{"compound": "CoKF₅", "space_group": "C2/c", "method": "ML-r2SCAN+U", "predicted band gap [eV]": 1.81}
{"compound": "Pd₈Cr₂V", "space_group": "C2/m", "method": "ML-DFT (r2SCAN)", "plasma frequency [eV]": 2.32}
{"compound": "DyNpMnGa2F14", "space_group": "C2/m", "method": "ML-r2SCAN+U", "static permittivity": 8.3}
{"compound": "NbK₃Se₄", "space_group": "Pnma", "system": "Mo dopant on a Nb site", "method": "ML-r2SCAN+rVV10 with HSE06 band edges", "remark": "further charges may be stable", "transition level above valence band (+1/0) [eV]": 1.35}
{"compound": "PtTe₂ monolayer in contact with ZrTe₂", "method": "ML-r2SCAN+rVV10", "unrelaxed work of separation [J/m²]": 0.26}
{"compound": "Hf₂Te₃ (010) surface", "space_group": "Cm", "method": "ML-DFT (r2SCAN)", "surface energy [J/m2]": 0.66}
{"compound": "Cs9Rb3As8Br36", "space_group": "P-3m1", "method": "ML-r2SCAN+rVV10", "hole mass [m_e]": 1.38}
{"compound": "Al₀.₁₂₅Ga₀.₈₇₅As₀.₅₆₂₅Sb₀.₄₃₇₅–InₓGa₁₋ₓAs (x = 0.4375) heterointerface, (001) orientation, at the in-plane lattice constant of In₀.₁₂₅Ga₀.₈₇₅Sb", "method": "ML-HSE06 with spin–orbit coupling", "remark": "this method failed a lab check", "electron barrier from the first layer into the second [eV]": -0.40}
{"compound": "Mo₃Cu₄Pb", "space_group": "I-42m", "method": "ML-hybrid DFT (HSE06)", "predicted band gap [eV]": 0.00}
{"compound": "Cu₂CeIn₂S₄", "space_group": "C2/m", "method": "ML-DFT (r2SCAN)", "hole mass [m_e]": 1.47}
{"compound": "Ti₃C₂O (20-21) surface", "space_group": "P6₃/mmc", "method": "an ML model of the study of adsorption in HSE06 (starting from r2SCAN's structures)", "adsorption energy of S by HSE06 [eV]": -2.61}
{"compound": "film of monoclinic TaAs₂(10-1) on monoclinic CaTiSiO₅(100)", "method": "ML-r2SCAN+rVV10 with HSE06 band edges", "remark": "this method failed a lab check", "electron barrier [eV]": 0.72}